Machine-learning estimates for possibly hypothetical materials (not first-principles results).

compound	space group	system	method	surface energy [J/m^2]
Cu1 Hf3 N2	P6_3/mmc	(10-13) face	ML-r2SCAN meta-GGA	1.9
S8 V5	P3m1	(01-12) face	ML-r2SCAN+rVV10	0.6
ZnTa2N4	P63mc	(10-10) surface	ML-r2SCAN meta-GGA	1.5
C2 Mo1 Ta1	C2	(100) face	ML-r2SCAN meta-GGA	2.0
Pt1 Sc1 Te4	Pmn2_1	(001) face	ML-r2SCAN+D4	0.2
Li2 Mo2 O7	P-1	(111) face	ML-DFT (PBEsol)	0.3
I1 Na1 O3	R3c	(11-26) face	ML-r2SCAN meta-GGA	0.4
SrMnAs2	P4/nmm	(001) surface	ML-r2SCAN+rVV10	1.0
Mn1 N14 Ni6 O36	Im-3	(211) face	ML-r2SCAN+U+rVV10	0.5
N2 Sc2 Ti1	P-3m1	(11-22) face	ML-r2SCAN meta-GGA	1.6
BiTiS	P4/nmm	(101) surface	ML-r2SCAN meta-GGA	0.3
B2 Cu5 Ho9 S25 Sn3	P6_3	(21-30) face	ML-r2SCAN meta-GGA	0.6
Sb8 Ti1 Y3	R32	(11-20) face	ML-r2SCAN meta-GGA	0.7
Ge1 Hf1 S4 Sn1	Pnma	(001) face	ML-r2SCAN+rVV10	0.3
H4 O7 Ru1 Th3 V1	Cm	(131) face	ML-r2SCAN+rVV10	1.2
As2 Ba1 Ga2	R-3m	(10-11) face	ML-r2SCAN+rVV10	0.7
Al1 Ga1 Ni2 S5	C2/m	(11-2) face	ML-r2SCAN+rVV10	0.7
Ga1 N18 Ta35	Cm	(110) face	ML-r2SCAN meta-GGA	2.8
Mn5Po6Ga	Cmmm	(100) surface	ML-r2SCAN meta-GGA	0.3
BaZr2Ti2Sb3	C2	(100) surface	ML-r2SCAN meta-GGA	0.8
K1 O8 Sb1 W2	P1	(101) face	ML-r2SCAN meta-GGA	0.3
Na4TiO4	Pnma	(112) surface	ML-r2SCAN+rVV10	0.8
Be1 Os1 Si1	P3_112	(0001) face	ML-r2SCAN meta-GGA	2.4
P2 Pt1 Sr2	Immm	(001) face	ML-r2SCAN meta-GGA	0.7